Task: estimate the ML-r2SCAN meta-GGA result for Y<sub>2</sub>Ni<sub>7</sub>Sn<sub>3</sub> in Cmce.
Answer: predicted VBM–CBM gap 0.00 eV

Q: What does ML-r2SCAN meta-GGA give for Ti2VOs3 in P-3m1?
A: The predicted VBM–CBM gap is 0.00 eV.

Q: What does ML-r2SCAN meta-GGA give for PtRh<sub>2</sub>Bi<sub>2</sub> in I4/mmm?
A: The predicted VBM–CBM gap is 0.00 eV.

Task: estimate the ML-r2SCAN+rVV10 result for C<sub>16</sub>H<sub>10</sub>F<sub>2</sub>N<sub>2</sub> in P2<sub>1</sub>/c.
Answer: predicted VBM–CBM gap 2.62 eV

Task: estimate the ML-r2SCAN+U+rVV10 result for Rb<sub>3</sub>Sr<sub>2</sub>F<sub>7</sub> in I4/mmm.
Answer: predicted VBM–CBM gap 6.25 eV

Q: What does ML-r2SCAN meta-GGA give for Co<sub>2</sub>Zn<sub>3</sub> in I4/mmm?
A: The predicted VBM–CBM gap is 0.00 eV.

Q: What does ML-r2SCAN+rVV10 give for RbRhSeS in R3m?
A: The predicted VBM–CBM gap is 1.17 eV.

Q: What does ML-r2SCAN meta-GGA give for Ti<sub>2</sub>V<sub>2</sub>W<sub>2</sub>In in P-1?
A: The predicted VBM–CBM gap is 0.00 eV.

Q: What does ML-r2SCANh give for CsAuCl<sub>4</sub>O<sub>12</sub> in P-1?
A: The predicted VBM–CBM gap is 3.30 eV.

Q: What does ML-r2SCAN meta-GGA give for ordered Hf<sub>0.8</sub>Zr<sub>0.2</sub>Rh in P4/mmm?
A: The predicted VBM–CBM gap is 0.00 eV.

Q: What does ML-r2SCAN meta-GGA give for Na2Hf2ZnHgF16 in I41/a?
A: The predicted VBM–CBM gap is 1.25 eV.

Q: What does ML-r2SCAN meta-GGA give for KOsOF<sub>4</sub> in C2/m?
A: The predicted VBM–CBM gap is 1.08 eV.